Approximate values: calculated results with some random noise added.

The segregation energy from the bulk that approximate HSE06 with spin–orbit coupling assigns to Sn_Si at the a-Co$_{0.50}$Si$_{0.50}$/Si contact (plane 3, site 3, 4 Si neighbours, sample 2) is about 0.21 eV.
The value we adopt for the approximate r2SCAN free energy of segregation to grain boundaries of rhodium in silver at 900 K is 0.2 eV.
The approximate r2SCAN+rVV10 with HSE06 band edges valence offset (film less substrate) for a La$_{2}$O$_{2}$Se(0001)/As$_{2}$Te$_{3}$(001) heterostructure is about -0.22 eV.
With the approximate r2SCAN functional, the segregation energy at the deepest site for carbon in nickel at 650 K works out to about -1.18 eV.
The entry for hexagonal CdS(10$\bar{1}$0) on Ca$_{2}$Ge(001) records the approximate r2SCAN+rVV10 work of separation as 1.16 J/m².
Note on substitutional Ga paired with substitutional N in diamond cubic elemental silicon: lowest energy found relative to the nearest pair (charge 0, 5.45 Å apart) with approximate r2SCAN is about 0.99 eV.
Approximate HSE06 | Na in an interfacial interstitial site of the Ge-on-Si$_{0.25}$Ge$_{0.75}$(001) heterostructure (1.59×10¹⁴ per cm²) (remark: the alloy is an ordered stand-in) | segregation energy (from the interior of Si0.25Ge0.75) | about 0.01 eV
With exchange and correlation described by approximate r2SCAN with HSE06 band edges, the hole barrier for Y$_{3}$Zr deposited on a-Al$_{2}$O$_{3}$ (remark: a learned potential made the glass; doubtful) is about 5.23 eV.
The approximate HSE06 prediction for the transition level above valence band (+1/0) of Hf substituting for Al in corundum (aluminum(III) oxide) is about 7.24 eV.
The approximate HSE06 data give the binding energy (positive if they attract) (Fermi level at the host's own trapped hole's level) for Al substituting for Ga paired with Al substituting for Ga in monoclinic gallium sesquioxide as about -0.43 eV.
Next is Mg on Si's site next to interstitial Cu in alpha-quartz SiO2 (P3221) (remark: the host may rearrange around Mg_Si–Cu_i(-3); Mg_Si–Cu_i(-3) may not be converged; Mg_Si–Cu_i can rearrange into a lower defect), where approximate HSE06 puts the transition level above valence band (-1/-3) at 7.50 eV.
Result for a Si$_{3}$Ge(112) [diamond structure (110)]/Mg$_{2}$Si(110) heterostructure, approximate r2SCAN+rVV10 with HSE06 band edges level, valence offset (film less substrate): 0.21 eV.
Next is thallium occupying the silicon site at the interface of GaP grown on (001)-oriented silicon (1.69×10¹⁴ per cm²), where approximate HSE06 puts the segregation energy (from the interior of Si) at -0.72 eV.
For Cr diffusing interstitially in magnesium monoxide (Fm$\bar{3}$m, no. 225, rock-salt, charge state +1, unpaired electrons: 5), the approximate r2SCAN migration barrier (in all three dimensions) is about 0.4 eV.
Approximate HSE06 metastable transition level below conduction band (+6/+5) for N on O's site next to a vacancy of O in InGaZnO4 (P2/m, an ordered alloy) (remark: N_O–v_O(+6) may not be converged): 2.25 eV.
As for a PtSTe/HfSSe van der Waals heterostructure, the electron barrier from the lower sheet into the upper with approximate r2SCAN+rVV10 with HSE06 band edges comes out at about 1.2 eV.
The electron barrier from the first layer into the second for Al$_{0.8125}$Ga$_{0.1875}$As/In$_{0.0625}$Al$_{0.9375}$As on GaAs$_{0.5625}$P$_{0.4375}$(001), according to approximate HSE06 with spin–orbit coupling, is about -0.31 eV.
